Estimated by a model fitted to DFT

1. quartz (silica) (space group P3<sub>2</sub>21), nearest-neighbor N<sub>O</sub>–Nb<sub>Si</sub> pair: surrogate HSE06 (remark: shallow levels aren't counted) ε(-/2-) − E<sub>v</sub> 7.22 eV
2. monoclinic hafnium oxide, nearest-neighbor F<sub>O</sub>–Cu<sub>i</sub> pair: ML-estimated HSE06 (remark: shallow levels aren't counted) ε(0/2-) − E<sub>v</sub> 5.37 eV
3. baddeleyite (zirconia), nearest-neighbor Cl<sub>O</sub>–Si<sub>O</sub> pair: estimated HSE06 (remark: shallow levels aren't counted) ε(7+/5+) − E<sub>v</sub> 2.24 eV
4. MgO (space group Fm-3m), P on O's site next to Sn on Mg's site: surrogate HSE06 (remark: shallow levels aren't counted) ε(3+/2+) − E<sub>v</sub> 1.11 eV
5. 2H-WS2 (space group P63/mmc), Cl on S's site next to interstitial Be: ML-estimated HSE06 (remark: shallow levels aren't counted) ε(+/0) − E<sub>v</sub> 1.03 eV
6. wurtzite gallium nitride, nearest-neighbor S<sub>N</sub>–Sb<sub>Ga</sub> pair: ML-estimated HSE06 (remark: shallow levels aren't counted) ε(2+/+) − E<sub>v</sub> 2.87 eV
7. α-Al2O3 (space group R-3c), As on Al's site next to Ni on Al's site: ML-predicted HSE06 (remark: shallow levels aren't counted) ε(3-/4-) − E<sub>v</sub> 7.05 eV
8. 4H-silicon carbide, nearest-neighbor F<sub>C</sub>–Pt<sub>C</sub> pair: ML-HSE06 (remark: shallow levels aren't counted) ε(0/-) − E<sub>v</sub> 2.42 eV